Machine-learning estimates, not calculations

formula	theory	remark	work of separation [J/m²]
Fm-3m Rh(100) on P42/mnm CrO2(110)	ML-estimated r2SCAN+rVV10	-	2.31
LiPd(0001) [P-6m2] deposited on ScNbO4(110) [P2/c]	ML-estimated r2SCAN+rVV10	this method failed a lab check: work of separation	1.33
MoC(10−10)/Hf(0001) interface	ML-estimated r2SCAN+rVV10	this method has passed no lab check, and failed one on pairs that react	5.82
Fe3C(010) [Pnma] deposited on Ge(110) [Fd-3m]	ML-estimated r2SCAN+rVV10	this method failed a lab check: work of separation	3.03
Ni3Se2(10-11) [R32] deposited on NaScO2(10-11) [R-3m]	ML-estimated r2SCAN+rVV10	this method failed a lab check: work of separation	0.55
Ir3Si(101) [I4/mcm] deposited on IrO2(110) [P4_2/mnm]	ML-estimated r2SCAN+rVV10	-	2.47
Ca(110) [Fm-3m] deposited on Co2FeAl(100) [Fm-3m]	ML-estimated r2SCAN+rVV10	-	2.68
Im-3m Fe(110) on Fm-3m Li2Te(110)	ML-estimated r2SCAN+rVV10	this method failed a lab check: work of separation	1.1
Pd(111) on CdF2(110) (fluorite structure)	ML-estimated r2SCAN+rVV10	this method failed a lab check: a work of adhesion's change between two substrates	1.1
ZrSi(010) [Cmcm] deposited on Ti(10-11) [P6_3/mmc]	ML-estimated r2SCAN+rVV10	-	4.16
Ca(111) [Fm-3m] deposited on PbTi3O7(001) [P2_1/m]	ML-estimated r2SCAN+rVV10	this method failed a lab check: work of separation	2.44
K(111) [Im-3m] deposited on Sm2O2S(0001) [P-3m1]	ML-estimated r2SCAN+rVV10	this method failed a lab check: work of separation	0.46